ML-HSE06+SOC predicts that the interface of InAs with In$_{0.375}$Al$_{0.625}$As$_{0.5}$Sb$_{0.5}$, strained to GaSb (001) (remark: this method failed a lab check) has a conduction band offset (second layer relative to the first layer) of 1.03 eV.
ML-r²SCAN+rVV10 gives AgMgFeSe$_{3}$ (space group Cm, no. 8) a bulk modulus K of 54 GPa.
ML-r2SCAN meta-GGA gives a (010)-oriented surface of Sc$_{2}$O$_{3}$ (space group Cc, no. 9) a surface formation energy of 1.40 J/m2.
ML-r²SCAN+rVV10 gives amorphous Al$_{2}$O$_{3}$/ZnO/La$_{2}$O$_{3}$-doped SiO$_{2}$ (8.3 mol% Al$_{2}$O$_{3}$, 6.7 mol% ZnO and 2.8 mol% La$_{2}$O$_{3}$) (remark: a learned potential made the glass) a volumetric mass density of 2.65 g cm⁻³.
ML-r²SCAN with HSE06 band edges predicts that the β-Ga$_{2}$O$_{3}$(001)/ScPd interface (remark: this method failed a lab check) has an electron Schottky barrier of -0.10 eV.
ML-r2SCAN meta-GGA gives C$_{24}$H$_{26}$N$_{6}$O$_{4}$ (space group P$\bar{1}$, no. 2) a G of 5.4 GPa.
an ML model of a dielectric-dependent hybrid+SOC predicts that KTaO3/NaSbO3 on CaSnO3(001) (remark: this method failed a lab check) has a valence band offset (first layer relative to the second layer) of 0.49 eV.
ML-r²SCAN with HSE06 band edges predicts that Li on Mg's site in Ca2MgO3 (space group P-3m1) (remark: further charges may be stable) has a (0/−) acceptor level above the valence band of 0.97 eV.
ML-r²SCAN+rVV10 predicts that the (110) surface of In2TePt2Se7 (space group Cmmm) has an E$_{vac}$ − E$_{F}$ of 5.23 eV.
ML-r2SCAN meta-GGA gives CaPd$_{2}$Si (space group Pnma, no. 62) an orientation-averaged linear expansion coefficient α(300 K) of 13.5 ×10⁻⁶ K⁻¹.
ML-r²SCAN+rVV10 predicts that In(101) on VSi2(11−21) (C40 structure) (remark: this method failed a lab check) has a W$_{sep}$ of 1.61 J/m2.
ML-r2SCAN meta-GGA predicts that the (01-18) surface of MgLuHf2O4 (space group R-3m) has a surface formation energy of 1.19 J/m2.
ML-r2SCAN meta-GGA gives W3V on amorphous Al2O3 (remark: a learned potential made the glass) a rigid work of separation of 2.61 J/m2.
ML-r2SCAN meta-GGA gives a (10$\bar{4}$)-oriented surface of BiSbO$_{2}$S (space group P$\bar{1}$, no. 2) (from the bulk band edges) a valence band maximum below the vacuum level of 5.21 eV.
ML-r²SCAN+U predicts that NaAgBe$_{2}$F$_{6}$ (space group C2/c, no. 15) (at 300 K) has a lattice thermal conductivity without isotope scattering of 1.32 W/mK.
ML-HSE06+SOC predicts that the interface of In$_{x}$Ga$_{1-x}$As (x = 0.875) with In$_{x}$Al$_{1-x}$Sb (x = 0.0625), strained to InAs (001) (remark: this method failed a lab check) has a valence band offset (first layer relative to the second layer) of -0.26 eV.
ML-r2SCAN meta-GGA predicts that the a-SiO$_{2}$/a-HfO$_{2}$ interface with Ag–Lu oxide interlayer (cation ratio 75:25) (remark: a learned potential made the glass; this method failed a lab check; the HfO2 is largely crystalline) has a threshold voltage shift of -0.870 V.
ML-r²SCAN+rVV10 with HSE06 band edges predicts that the ZrSiTe/1L GaS junction (remark: this method failed a lab check) has an electron Schottky barrier of 1.33 eV.
ML-r2SCAN meta-GGA gives TaO(SbO$_{4}$) (space group Pnma, no. 62) an electron effective mass m* of 0.57 m_0.
ML-HSE06 hybrid DFT predicts that CrTe3(PO4)6 (space group P1) has an ion-clamped dielectric constant of 3.22.
ML-r²SCAN+rVV10 gives Fd-3m LaPt2(110) on Pm-3m PrCd(110) (remark: this method failed a lab check) a W$_{sep}$ of 2.62 J/m2.
ML-r2SCAN meta-GGA gives Ba$_{2}$Zn$_{7}$In (space group P$\bar{4}$m2, no. 115) an ω$_{p}$ of 4.40 eV.
ML-r2SCAN meta-GGA predicts that Ni$_{3}$La on a SiO$_{2}$ substrate (remark: a learned potential made the glass; this method failed a lab check) has an effective workfunction Φ$_{eff}$ of 3.30 eV.
ML-HSE06 hybrid DFT gives the As$_{S}$ defect in Ag$_{2}$Al$_{2}$SeS$_{3}$ (space group C2, no. 5) (remark: further charges may be stable) a (0/−) acceptor level above the valence band of 1.42 eV.